Estimates from a network trained on simulations for materials that may not exist (not simulated directly)

| formula | symmetry | method | incompressibility [GPa] |
|---|---|---|---|
| Ba8Sr24TiNiO35 | C2/m | ML-r²SCAN | 86 |
| Ra3In4O9 | R-3m, No. 166 | ML-r²SCAN | 121 |
| Y2CuAg | Fm-3m, No. 225 | ML-r²SCAN | 75 |
| Sc3Rh4In | R-3m, No. 166 | ML-r²SCAN | 157 |
| YRh3B | P4mm | ML-r²SCAN | 193 |
| Cs23Tl(CN2)12 | Cm, No. 8 | ML-r²SCAN | 19.2 |
| VMo4Ni4P4 | I4/m, No. 87 | ML-r²SCAN | 248 |
| Na2PdGaAs2 | P3m1, No. 156 | ML-r2SCAN+rVV10 | 51.0 |